Machine-learning estimates, not calculations

Calculations on the 1NN complex of Mo substituting for Hf with the Cu_i defect in polar orthorhombic HfO2 with ML-estimated HSE06 yield a pair binding energy (Mo_Hf(-2) + Cu_i(-1) → Mo_Hf–Cu_i(-3)) of 0.98 eV.

With ML-predicted HSE06, we obtain for the nearest-neighbour configuration of substitutional Sn on the Al site and I substituting for N in wurtzite AlN [P63mc] an energy gain upon I_N(+2) + Sn_Al(+1) → I_N–Sn_Al(+3) of -1.36 eV.

With ML-HSE06, we obtain for B on Ga's site next to Br on N's site in α-GaN a neutral-state association energy of 1.29 eV.

Calculations on the -1 state of Re on Si moving with a neighbouring V_Si in SiC [F-43m] (3C) with surrogate HSE06 yield a hopping barrier for long-range diffusion of 4.38 eV.

Calculations on Ti substituting for Zr and substitutional Ti on the Zr site side by side in monoclinic ZrO2 with ML-HSE06 (remark: shallow levels aren't counted) yield a +2/+1 level relative to the VBM of 0.25 eV.

With ML-predicted HSE06, we obtain for Al at a Ti site next to Mn substituting for Ti in anatase (TiO2) a binding energy, neutral complex from neutral partners of 0.76 eV.

With estimated HSE06, we obtain for Mg on the Zn sublattice in the first coordination shell of an interstitial Cr atom in crystalline InGaZnO4, with Ga and Zn ordered in rows a binding energy at E_F = the conduction band's bottom of 0.09 eV.

With surrogate r2SCAN, we obtain for N on interstitial sites [+1] in Al2O3 (θ-phase) a kinetic barrier to long-range diffusion of 1.23 eV.

Calculations on Ba on Zr's site next to Mn on Zr's site in HfZrO4 [Pc] (an ordered alloy) with surrogate HSE06 (remark: shallow levels aren't counted) yield a (-1/-2) level measured from the valence band maximum of 1.85 eV.

Calculations on Sb on Si's site next to interstitial Fe in c-Si with ML-HSE06 (remark: shallow levels aren't counted) yield a transition level above valence band (+2/+1) of 0.34 eV.

Calculations on a nearest-neighbor pair of Y on the In site and a Mo_In substitution in bixbyite In2O3 [Ia-3] with surrogate HSE06 (remark: shallow levels aren't counted) yield a +2/+1 level below the conduction band minimum of 0.24 eV.

Calculations on Be on Ga's site next to interstitial Cu in β-Ga2O3 with ML-HSE06 yield a binding energy (positive if they attract) (between neutral defects) of 4.09 eV.